{"formula": "Sc4GaEr2Ge", "sg": "R3m", "xc": "ML-r2SCAN", "unscreened plasma energy of free electrons [eV]": 2.19}
{"formula": "tetragonal Mg3HfZr12", "sg": "P4/mmm, no. 123", "xc": "ML-r2SCAN", "unscreened plasma energy of free electrons [eV]": 2.60}
{"formula": "rhombohedral Sc4Ru5Sb", "sg": "R-3m, no. 166", "xc": "ML-r2SCAN", "unscreened plasma energy of free electrons [eV]": 4.48}
{"formula": "rhombohedral YHf2MgSi2Ir16", "sg": "R3m, no. 160", "xc": "ML-r2SCAN", "unscreened plasma energy of free electrons [eV]": 3.05}
{"formula": "orthorhombic Pt6SnAl5", "sg": "Cmmm, no. 65", "xc": "ML-r2SCAN", "unscreened plasma energy of free electrons [eV]": 6.29}
{"formula": "tetragonal Ba2AuZn3Ga4", "sg": "P-4m2, no. 115", "xc": "ML-r2SCAN", "unscreened plasma energy of free electrons [eV]": 4.89}
{"formula": "SrRuRhGe2", "sg": "I-4m2", "xc": "ML-r2SCAN", "unscreened plasma energy of free electrons [eV]": 3.80}
{"formula": "Ho3Hf2In2Ga10Rh2", "sg": "P4/mmm", "xc": "ML-r2SCAN", "unscreened plasma energy of free electrons [eV]": 3.70}
{"formula": "hexagonal Ac5Bi3Br", "sg": "P63/mcm, no. 193", "xc": "ML-r²SCAN+rVV10", "unscreened plasma energy of free electrons [eV]": 2.34}
{"formula": "rhombohedral Cu3Tl2Se2", "sg": "R-3m, no. 166", "xc": "ML-r2SCAN", "unscreened plasma energy of free electrons [eV]": 2.97}
{"formula": "tetragonal Zr2Sn", "sg": "I4/mmm, no. 139", "xc": "ML-r2SCAN", "unscreened plasma energy of free electrons [eV]": 3.68}
{"formula": "cubic AgZrAu2", "sg": "Fm-3m, no. 225", "xc": "ML-r2SCAN", "unscreened plasma energy of free electrons [eV]": 5.24}
{"formula": "cubic Ta6Al2NiSn3O8", "sg": "Fd-3m, no. 227", "xc": "ML-r2SCAN", "unscreened plasma energy of free electrons [eV]": 2.06}
{"formula": "Ta2ZnGa2Al3", "sg": "P-4m2", "xc": "ML-r2SCAN", "unscreened plasma energy of free electrons [eV]": 3.44}
{"formula": "tetragonal Zr3Al2Ni2Mo", "sg": "I4/mmm, no. 139", "xc": "ML-r2SCAN", "unscreened plasma energy of free electrons [eV]": 2.54}
{"formula": "orthorhombic Zr2Ti2B11Mo3", "sg": "Pmmm, no. 47", "xc": "ML-r2SCAN", "unscreened plasma energy of free electrons [eV]": 4.41}
{"formula": "tetragonal Sr2Ir4GeIn3", "sg": "P-4m2, no. 115", "xc": "ML-r2SCAN", "unscreened plasma energy of free electrons [eV]": 3.57}
{"formula": "orthorhombic VRh6Mo5", "sg": "Pmmm, no. 47", "xc": "ML-r2SCAN", "unscreened plasma energy of free electrons [eV]": 6.77}
{"formula": "orthorhombic Sr2BiSb2", "sg": "Immm, no. 71", "xc": "ML-r²SCAN+rVV10", "unscreened plasma energy of free electrons [eV]": 4.45}
{"formula": "Ta10Re3W3", "sg": "Pmmn", "xc": "ML-r2SCAN", "unscreened plasma energy of free electrons [eV]": 4.92}
{"formula": "trigonal Mg6AlCrIn3Mo2", "sg": "P-3m1, no. 164", "xc": "ML-r2SCAN", "unscreened plasma energy of free electrons [eV]": 3.24}
{"formula": "tetragonal LaThZrSc2Ru3", "sg": "P4/mmm, no. 123", "xc": "ML-r2SCAN", "unscreened plasma energy of free electrons [eV]": 3.54}
{"formula": "tetragonal La5Mg4Sn", "sg": "P4/mmm, no. 123", "xc": "ML-r2SCAN", "unscreened plasma energy of free electrons [eV]": 2.47}
{"formula": "hexagonal NaB", "sg": "P63/mmc, no. 194", "xc": "ML-r2SCAN", "unscreened plasma energy of free electrons [eV]": 4.42}
{"formula": "hexagonal TiNi2Zn", "sg": "P63/mmc, no. 194", "xc": "ML-r2SCAN", "unscreened plasma energy of free electrons [eV]": 4.00}
{"formula": "orthorhombic Sr3Ni6Si5", "sg": "Immm, no. 71", "xc": "ML-r2SCAN", "unscreened plasma energy of free electrons [eV]": 3.51}
{"formula": "Ca5Ag2Sn4PtAu2", "sg": "Cmc21", "xc": "ML-r2SCAN", "unscreened plasma energy of free electrons [eV]": 3.15}
{"formula": "orthorhombic Ca2Mg2Cu", "sg": "Ibam, no. 72", "xc": "ML-r2SCAN", "unscreened plasma energy of free electrons [eV]": 3.93}
{"formula": "tetragonal Zr5CN4", "sg": "I4/m, no. 87", "xc": "ML-r2SCAN", "unscreened plasma energy of free electrons [eV]": 7.19}
{"formula": "tetragonal CaSr3Cu4", "sg": "P4/mmm, no. 123", "xc": "ML-r2SCAN", "unscreened plasma energy of free electrons [eV]": 5.12}
{"formula": "Fe2CoGa3", "sg": "Cmmm", "xc": "ML-r2SCAN", "unscreened plasma energy of free electrons [eV]": 3.23}
{"formula": "orthorhombic Mo2Sb3P2", "sg": "Pmmm, no. 47", "xc": "ML-r2SCAN", "unscreened plasma energy of free electrons [eV]": 2.44}